Task: estimate the ML-r2SCAN result for V5Si4 (Cmmm, no. 65) (remark: without LO-TO splitting).
Answer: highest-frequency Γ mode without LO–TO splitting 493 cm-1

Q: What does ML-r²SCAN+rVV10 give for Rb2ZnSnS4 (I-4, no. 82) (remark: without LO-TO splitting)?
A: The highest-frequency Γ mode without LO–TO splitting is 364 cm-1.

Q: What does ML-HSE06 give for SrCaTi2O6 (I4mm, no. 107) (remark: without LO-TO splitting)?
A: The highest-frequency Γ mode without LO–TO splitting is 853 cm-1.

Q: What does ML-r²SCAN+rVV10 give for MgHgO2 (P3m1, no. 156) (remark: without LO-TO splitting)?
A: The highest-frequency Γ mode without LO–TO splitting is 580 cm-1.

Task: estimate the ML-r²SCAN+U+rVV10 result for PuBrCl2 (Cc, no. 9) (remark: without LO-TO splitting).
Answer: highest-frequency Γ mode without LO–TO splitting 236 cm-1

Q: What does ML-r2SCAN give for ScGa2 (P6/mmm, no. 191) (remark: without LO-TO splitting)?
A: The highest-frequency Γ mode without LO–TO splitting is 271 cm-1.

Q: What does ML-r²SCAN+rVV10 give for Ba6Te5S (C2/m, no. 12) (remark: without LO-TO splitting)?
A: The highest-frequency Γ mode without LO–TO splitting is 153 cm-1.

Task: estimate the ML-r2SCAN result for tuite (tricalcium phosphate) (remark: without LO-TO splitting).
Answer: highest-frequency Γ mode without LO–TO splitting 1080 cm-1

Q: What does ML-HSE06 give for Sr2InTaO6 (P-1) (remark: without LO-TO splitting)?
A: The highest-frequency Γ mode without LO–TO splitting is 837 cm-1.

Q: What does ML-r2SCAN give for scandium pyrogermanate (P2_1/c, no. 14) (remark: without LO-TO splitting)?
A: The highest-frequency Γ mode without LO–TO splitting is 971 cm-1.

Q: What does ML-r²SCAN+rVV10 give for In2VTe4 (P-3m1, no. 164) (remark: without LO-TO splitting)?
A: The highest-frequency Γ mode without LO–TO splitting is 219 cm-1.

Task: estimate the ML-r2SCAN result for Mg4TePdO9 (R-3c, no. 167) (remark: without LO-TO splitting).
Answer: highest-frequency Γ mode without LO–TO splitting 713 cm-1

Task: estimate the ML-r²SCAN+rVV10 result for Cs3Y3Sn2S8 (Cm, no. 8) (remark: without LO-TO splitting).
Answer: highest-frequency Γ mode without LO–TO splitting 313 cm-1

Task: estimate the ML-r2SCAN result for La6BiO12 (R-3, no. 148) (remark: without LO-TO splitting).
Answer: highest-frequency Γ mode without LO–TO splitting 571 cm-1

Task: estimate the ML-r²SCAN+U result for SrHfF5 (Pnma, no. 62) (remark: without LO-TO splitting).
Answer: highest-frequency Γ mode without LO–TO splitting 552 cm-1

Task: estimate the ML-r²SCANh result for Cu2BeGeTe4 (I-4) (remark: without LO-TO splitting).
Answer: highest-frequency Γ mode without LO–TO splitting 437 cm-1

Task: estimate the ML-r²SCANh result for YZrSbO6 (P312, no. 149) (remark: without LO-TO splitting).
Answer: highest-frequency Γ mode without LO–TO splitting 697 cm-1

Task: estimate the ML-r2SCAN result for Ni3ZnGe (P4/mmm, no. 123) (remark: without LO-TO splitting).
Answer: highest-frequency Γ mode without LO–TO splitting 280 cm-1

Task: estimate the ML-r2SCAN result for Gd2SiO5 (P21/c) (remark: without LO-TO splitting).
Answer: highest-frequency Γ mode without LO–TO splitting 1010 cm-1

Task: estimate the ML-r²SCAN+U result for YCrGeO6 (P42nm) (remark: without LO-TO splitting).
Answer: highest-frequency Γ mode without LO–TO splitting 781 cm-1

Task: estimate the ML-r²SCAN+rVV10 result for Ba4CdS5 (Immm, no. 71) (remark: without LO-TO splitting).
Answer: highest-frequency Γ mode without LO–TO splitting 257 cm-1

Task: estimate the ML-r²SCAN+rVV10 result for ZnSc2Se4 (P-42m, no. 111) (remark: without LO-TO splitting).
Answer: highest-frequency Γ mode without LO–TO splitting 282 cm-1

Task: estimate the ML-r²SCAN+rVV10 result for Sr2MnTe3 (Pnma, no. 62) (remark: without LO-TO splitting).
Answer: highest-frequency Γ mode without LO–TO splitting 200 cm-1

Task: estimate the ML-r2SCAN result for SrZr(PO3)2 (R-3, no. 148) (remark: without LO-TO splitting).
Answer: highest-frequency Γ mode without LO–TO splitting 1029 cm-1

Q: What does ML-r²SCANh give for Li2SnPbS4 (I-42m, no. 121) (remark: without LO-TO splitting)?
A: The highest-frequency Γ mode without LO–TO splitting is 382 cm-1.

Task: estimate the ML-r²SCANh result for MgWO4 (C2) (remark: without LO-TO splitting).
Answer: highest-frequency Γ mode without LO–TO splitting 941 cm-1

Q: What does ML-r²SCAN+D4 give for Pb2ZnSi2O7 (Fddd, no. 70) (remark: without LO-TO splitting)?
A: The highest-frequency Γ mode without LO–TO splitting is 1012 cm-1.

Q: What does ML-r2SCAN give for Sr2GeO4 (Fddd) (remark: without LO-TO splitting)?
A: The highest-frequency Γ mode without LO–TO splitting is 754 cm-1.

Q: What does ML-r2SCAN give for YMoN3 (P2_1/m, no. 11) (remark: without LO-TO splitting)?
A: The highest-frequency Γ mode without LO–TO splitting is 943 cm-1.

Q: What does ML-r²SCAN+rVV10 give for YTiSi2BiTe9 (P3m1, no. 156) (remark: without LO-TO splitting)?
A: The highest-frequency Γ mode without LO–TO splitting is 395 cm-1.

Task: estimate the ML-r2SCAN result for Nb2Zn2AgGe3O14 (P23, no. 195) (remark: without LO-TO splitting).
Answer: highest-frequency Γ mode without LO–TO splitting 849 cm-1

Q: What does ML-r2SCAN give for RaCuO2 (Cmcm, no. 63) (remark: without LO-TO splitting)?
A: The highest-frequency Γ mode without LO–TO splitting is 547 cm-1.